Values estimated by a neural network for possibly hypothetical materials.

Cd2TeSe in P3m1, #156 by ML-r2SCAN+rVV10 shifted to the HSE06 gap => refractive index at 589 nm 2.76
Mg5S4Se in P3m1, at 300 K by ML-r2SCAN+rVV10 => frequency below which heat is carried (90%) 160 cm-1
LaBiO (lanthanum bismuth oxide) in I4/mmm, #139 by ML-DFT-r2SCAN => interband ε2 (1 eV) 1.78
Pt-Zn-La compound PtZn2La in P63/mmc, #194 by ML-DFT-r2SCAN => interband ε2 (1 eV) 31.3
La-Rh-Zn compound LaRh3Zn9 in C2/m, #12 by ML-DFT-r2SCAN => interband ε2 (0.75 eV) 66
Sc-Rh-Ru-Sn compound Sc3RhRu2Sn3 in P-62m, #189 by ML-DFT-r2SCAN => reflectance (450 nm) 50.0 %
Dy3O3(AsO4) in R3m by ML-r2SCAN shifted to the HSE06 gap => direct absorption at 589 nm 0.0 per μm
Y-Cu compound YCu8 in I4/mmm, #139 by ML-DFT-r2SCAN => resistivity times mean free path along best axis 9.9 ×10⁻¹⁶ Ω m²
Sc-Co-Cu compound ScCoCu4 in F-43m, #216 by ML-DFT-r2SCAN => interband ε2 (0.75 eV) 59
Cs2PuBr4F2 in C2/m, #12 by ML-r2SCAN+rVV10 => distance to the next conduction band of its spin 0.07 eV
Ho-W-Pd compound HoW2Pd2 in I4/mmm, #139 by ML-DFT-r2SCAN => Debye temperature 274 K
NdNbO3(TeO3) in P-1, #2 by ML-DFT-HSE06 (remark: 4f moments left out) => magnetic moment 0.000 μB per atom
Zr8In3GaB5 in C2/m by ML-DFT-r2SCAN => longitudinal sound speed 5.85 km/s
Hf-Ni-Pt compound HfNiPt in I4mm, #107 by ML-DFT-r2SCAN => mean sound speed 2.12 km/s
In0.5625Al0.4375P/AlAs0.625P0.375 on GaAs(001) by ML-HSE06+SOC => predicted first layer's gap 2.20 eV
Mg(IO3)2 in P21, #4, at 300 K by ML-DFT-r2SCAN => isochoric heat capacity 2.13 MJ/(m³ K)